Output of a DFT surrogate for known or invented materials (not simulated directly)

ML-DFT (r2SCAN) gives Er4GeSnSb (space group Cmcm) a ΔH_f of -1.0 eV per atom.